C2 Ni5Ge3(100) on P-4m2 InGaSb2(001) [zincblende (100)] was studied in ML-r2SCAN+rVV10 with HSE06 band edges (remark: this method failed a lab check), where its n-type barrier height equals 0.12 eV.

orthorhombic FeAl3Si2(001) on a rhombohedral RbSmSe2(10-14) substrate, lattice match 2 was studied in ML-r2SCAN+rVV10 with HSE06 band edges (remark: this method failed a lab check; 4f levels left out), where its n-type barrier height equals 0.54 eV.

Within ML-r2SCAN+rVV10 with HSE06 band edges, hexagonal NbSi2(10-10) on a hexagonal WSe2(0001) substrate (remark: this method failed a lab check) is found to have an n-type barrier height of 0.44 eV.

Within ML-r2SCAN+rVV10 with HSE06 band edges, cubic TiTc(110) on an orthorhombic GeS(100) substrate (remark: this method failed a lab check) is found to have an n-type barrier height of 0.59 eV.

Pbcn Mo2C(010) on F-43m CdS(111)A was studied in ML-r2SCAN+rVV10 with HSE06 band edges (remark: this method failed a lab check), where its n-type barrier height equals 0.25 eV.

orthorhombic WTe2(001) on a cubic Xe(111) substrate was studied in ML-r2SCAN+rVV10 with HSE06 band edges (remark: this method failed a lab check), where its n-type barrier height equals 3.57 eV.

Within ML-r2SCAN+rVV10 with HSE06 band edges, hexagonal Tc(10-10) on a tetragonal InGaP2(100) [zincblende (110)] substrate (remark: this method failed a lab check) is found to have an n-type barrier height of 0.73 eV.

P63/mmc Ti2AlC(0001) on Immm Sr2PdO3(001) was studied in ML-r2SCAN+rVV10 with HSE06 band edges (remark: this method failed a lab check), where its n-type barrier height equals 0.63 eV.

tetragonal RuO2(110) on a hexagonal CdS(0001)A substrate was studied in ML-r2SCAN+rVV10 with HSE06 band edges (remark: this method failed a lab check), where its n-type barrier height equals 0.82 eV.

Within ML-r2SCAN+rVV10 with HSE06 band edges, tetragonal TaAs(001) on an orthorhombic ZnGeN2(010) substrate (remark: this method failed a lab check) is found to have an n-type barrier height of 0.95 eV.

Within ML-r2SCAN+rVV10 with HSE06 band edges, tetragonal CuAl2(110) on a trigonal BaMg2P2(10-11) substrate (remark: this method failed a lab check) is found to have an n-type barrier height of 0.37 eV.

Within ML-r2SCAN+rVV10 with HSE06 band edges, cubic Ca(110) on an orthorhombic MgB7(010) substrate (remark: this method failed a lab check) is found to have an n-type barrier height of 0.78 eV.

Within ML-r2SCAN+rVV10 with HSE06 band edges, tetragonal YSi2(001) on a cubic CrN(100) substrate (remark: this method failed a lab check) is found to have an n-type barrier height of 0.47 eV.

cubic LuIr2(110) on a hexagonal BN(0001) substrate was studied in ML-r2SCAN+rVV10 with HSE06 band edges (remark: this method failed a lab check), where its n-type barrier height equals 2.33 eV.

orthorhombic IrSi(010) on a rhombohedral Bi2Se3(0001) substrate was studied in ML-r2SCAN+rVV10 with HSE06 band edges (remark: this method failed a lab check), where its n-type barrier height equals -0.77 eV.

cubic Pd(111) on a cubic C(111) substrate was studied in ML-r2SCAN+rVV10 with HSE06 band edges (remark: this method failed a lab check), where its n-type barrier height equals 4.29 eV.

Within ML-r2SCAN+rVV10 with HSE06 band edges, cubic NiAl(110) on a cubic K2O(111) substrate (remark: this method failed a lab check) is found to have an n-type barrier height of 2.56 eV.

cubic NiMnSb(110) on an orthorhombic Ag3PS4(010) substrate was studied in ML-r2SCAN+rVV10 with HSE06 band edges (remark: this method failed a lab check), where its n-type barrier height equals 1.19 eV.

cubic Pd(111) on a SiC(110) [F-43m] substrate was studied in ML-r2SCAN+rVV10 with HSE06 band edges (remark: this method failed a lab check), where its n-type barrier height equals 0.82 eV.

hexagonal Zr5Ge3(0001) on a tetragonal CoF2(100) substrate was studied in ML-r2SCAN+rVV10 with HSE06 band edges (remark: this method failed a lab check), where its n-type barrier height equals 2.16 eV.

Within ML-r2SCAN+rVV10 with HSE06 band edges, Fm-3m ZrN(100) on Fd-3m Lu2Ti2O7(110) (remark: this method failed a lab check) is found to have an n-type barrier height of 0.45 eV.

Within ML-r2SCAN+rVV10 with HSE06 band edges, cubic Pd3Sn(100) on a cubic InAs(110) substrate (remark: this method failed a lab check) is found to have an n-type barrier height of -0.32 eV.

cubic CoSi(111) on a tetragonal ZnF2(110) substrate was studied in ML-r2SCAN+rVV10 with HSE06 band edges (remark: this method failed a lab check), where its n-type barrier height equals 1.45 eV.

orthorhombic Cu3Al(100) on an orthorhombic Sb2Se3(100) substrate was studied in ML-r2SCAN+rVV10 with HSE06 band edges (remark: this method failed a lab check), where its n-type barrier height equals 0.45 eV.

Within ML-r2SCAN+rVV10 with HSE06 band edges, TaN(10-10) [P-62m] on a hexagonal SrAgP(0001) substrate (remark: this method failed a lab check) is found to have an n-type barrier height of 0.72 eV.

Pmn21 WTe2(001) on P-3m1 Pr2O2S(0001) was studied in ML-r2SCAN+rVV10 with HSE06 band edges (remark: this method failed a lab check; 4f levels left out), where its n-type barrier height equals 2.72 eV.

Within ML-r2SCAN+rVV10 with HSE06 band edges, cubic Nb(110) on an orthorhombic V2MoO8(010) substrate (remark: this method failed a lab check) is found to have an n-type barrier height of -0.20 eV.

Within ML-r2SCAN+rVV10 with HSE06 band edges, hexagonal ZrB2(10-11) on a rhombohedral RbSmSe2(0001) substrate, lattice match 2 (remark: this method failed a lab check; 4f levels left out) is found to have an n-type barrier height of 2.45 eV.

orthorhombic YGe3(001) on a monoclinic BiVO4(110) substrate was studied in ML-r2SCAN+rVV10 with HSE06 band edges (remark: this method failed a lab check), where its n-type barrier height equals 0.35 eV.

cubic ScRh3(100) on a cubic ZnSe(110) substrate was studied in ML-r2SCAN+rVV10 with HSE06 band edges (remark: this method failed a lab check), where its n-type barrier height equals 0.63 eV.

hexagonal NbSe2(0001) on a cubic Mg2Ge(111) substrate was studied in ML-r2SCAN+rVV10 with HSE06 band edges (remark: this method failed a lab check), where its n-type barrier height equals 0.37 eV.

P4/mmm TiAl(110) on R-3c Cr2O3(10-11) was studied in ML-r2SCAN+rVV10 with HSE06 band edges (remark: this method failed a lab check), where its n-type barrier height equals 1.66 eV.